Learned estimates of DFT results for real and hypothetical materials:

According to ML-r2SCAN meta-GGA, BaScZrGe₂ in #119 has a lowest unscreened intraband plasma energy over electric-field directions of 1.65 eV.
According to ML-r2SCAN meta-GGA, Zr₃SiN in #63 has a lowest unscreened intraband plasma energy over electric-field directions of 2.36 eV.
According to ML-r2SCAN meta-GGA, LaY2GaCuNi9 in P4mm has a lowest unscreened intraband plasma energy over electric-field directions of 2.38 eV.
At the ML-r2SCAN meta-GGA level, Ba₂PtAuMg in #11 shows a lowest unscreened intraband plasma energy over electric-field directions of 2.14 eV.
At the ML-r2SCAN meta-GGA level, Y₂Ir₅B₄ in #69 shows a lowest unscreened intraband plasma energy over electric-field directions of 2.54 eV.
At the ML-r2SCAN meta-GGA level, ZrFe₄Ni in #88 shows a lowest unscreened intraband plasma energy over electric-field directions of 3.31 eV.
At the ML-r2SCAN meta-GGA level, YTiCuZn in #160 shows a lowest unscreened intraband plasma energy over electric-field directions of 2.14 eV.
At the ML-r2SCAN meta-GGA level, TaMg₂CdB₄ in #25 shows a lowest unscreened intraband plasma energy over electric-field directions of 2.23 eV.